Estimated by a model fitted to DFT

crystal & theory & remark & work of separation [J/m²] \\
\hline
P4mm BaTiO3(100) on Cmc21 Ge2ON2(110) & ML-predicted r²SCAN+rVV10 & - & 1.4 \\
Pm$\bar{3}$n Cr$_{3}$Si(100) on an Im$\bar{3}$m Ta(100) substrate & ML-predicted r²SCAN+rVV10 & - & 4.9 \\
Pm-3m TaIr3(100) on F-43m GaAs(100) & ML-predicted r²SCAN+rVV10 & this method failed a lab check: work of separation & 3.9 \\
Pm-3m FeNi3(100) on R-3c IrF3(10-14) & ML-predicted r²SCAN+rVV10 & this method failed a lab check: work of separation & 3.2 \\
P$\bar{4}$m2 InGaP$_{2}$(112) [zincblende (110)] on an Immm Na$_{2}$PtO$_{2}$(010) substrate & ML-predicted r²SCAN+rVV10 & - & 0.6 \\
Pm$\bar{3}$m TiIr$_{3}$(110) on a Fm$\bar{3}$m CaF$_{2}$(111) substrate & ML-predicted r²SCAN+rVV10 & this method failed a lab check: work of separation & 0.7 \\
Fd$\bar{3}$m ZrMo$_{2}$(111) on a C2/m TaTe$_{2}$(20$\bar{1}$) substrate & ML-predicted r²SCAN+rVV10 & - & 2 \\
P$\bar{3}$m1 MgAl$_{2}$C$_{2}$(0001) on an I4$_{1}$/amd YPO$_{4}$(100) substrate & ML-predicted r²SCAN+rVV10 & - & 1.2 \\
Pm$\bar{3}$m TbZn(110) on a R32 Ni$_{3}$S$_{2}$(01$\bar{1}$2) substrate & ML-predicted r²SCAN+rVV10 & - & 3.1 \\
I41/a BaWO4(112) on Cmmm CdUO4(010) & ML-predicted r²SCAN+rVV10 & - & 0.6 \\
Pm$\bar{3}$m MgAg(100) on a R$\bar{3}$c Ni$_{3}$C(10$\bar{1}$4) substrate & ML-predicted r²SCAN+rVV10 & - & 3.1 \\
Cmcm TaB(001) on P42/nmc ZrO2(100) & ML-predicted r²SCAN+rVV10 & this method failed a lab check: work of separation & 2.5 \\
I4/mmm Gd$_{2}$BiO$_{2}$(001) on a P6$_{3}$/mmc Ta$_{4}$AlC$_{3}$(0001) substrate & ML-predicted r²SCAN+rVV10 & - & 3.1 \\
Cmcm ScSi(010) on a Pnma BiCuS$_{2}$(100) substrate & ML-predicted r²SCAN+rVV10 & this method failed a lab check: work of separation & 2 \\
Pd$_{2}$Si(0001) (Fe2P type)/Na(110) interface & ML-predicted r²SCAN+rVV10 & this method has passed no lab check, and failed one on pairs that react & 1.5 \\
Pm$\bar{3}$m ScF$_{3}$(110) on an I$\bar{4}$2d AgAlSe$_{2}$(110) substrate & ML-predicted r²SCAN+rVV10 & - & 0.9 \\
Immm Na2PtO2(001) on F-43m HfPdSn(110) & ML-predicted r²SCAN+rVV10 & - & 1.5 \\
F$\bar{4}$3m TiPtSn(100) on a P4/nmm PbBrF(001) substrate & ML-predicted r²SCAN+rVV10 & - & 0.8 \\
Fm$\bar{3}$m VN(100) on a P4mm PbTiO$_{3}$(210) substrate & ML-predicted r²SCAN+rVV10 & this method failed a lab check: work of separation & 1.4 \\
I4/mmm SrGa4(112) on Amm2 BaTiO3(100) & ML-predicted r²SCAN+rVV10 & this method failed a lab check: work of separation & 1.1 \\
Ag(111) on V-ended V3Si(001) (A15 structure) & ML-predicted r²SCAN+rVV10 & this method has passed no lab check, and failed one on pairs that react & 2.3 \\
R$\bar{3}$m PdCoO$_{2}$(01$\bar{1}$5) on a Fm$\bar{3}$m Co$_{2}$MnGa(100) substrate & ML-predicted r²SCAN+rVV10 & - & 3.9 \\
Fm-3m PbS(100) on P63/mmc SrAgP(10-10) & ML-predicted r²SCAN+rVV10 & - & 0.9 \\
P63/mmc Mg(10-11) on Fm-3m SrO(100) & ML-predicted r²SCAN+rVV10 & this method failed a lab check: work of separation & 0.7 \\
P21/c MoO2(100) on P63/mmc K3P(0001) & ML-predicted r²SCAN+rVV10 & this method failed a lab check: work of separation & 0.6 \\
P$\bar{3}$m1 Ge$_{2}$As$_{2}$Te$_{5}$(0001) on a F$\bar{4}$3m ZnSe(111)A substrate & ML-predicted r²SCAN+rVV10 & - & 0.3 \\
P4$_{2}$/n Hf$_{3}$Ge(110) on a Fm$\bar{3}$m NiSi$_{2}$(110) substrate & ML-predicted r²SCAN+rVV10 & - & 3.8 \\
Cmcm VB(001) on a Cmcm TiSi$_{2}$(001) substrate & ML-predicted r²SCAN+rVV10 & - & 4.2 \\
CoSi(001) (FeSi type)/Co(0001) interface & ML-predicted r²SCAN+rVV10 & this method has passed no lab check, and failed one on pairs that react & 4 \\
Fm-3m TiN(100) on P4/nmm CaHCl(001) & ML-predicted r²SCAN+rVV10 & this method failed a lab check: work of separation & 0.4 \\
Fm$\bar{3}$m PbSe(100) on a Fm$\bar{3}$m NaCl(100) substrate & ML-predicted r²SCAN+rVV10 & - & 0.3 \\
P$\bar{6}$2m Pt$_{2}$Ge(10$\bar{1}$0) on a P$\bar{6}$m2 MoP(10$\bar{1}$0) substrate & ML-predicted r²SCAN+rVV10 & - & 2.6 \\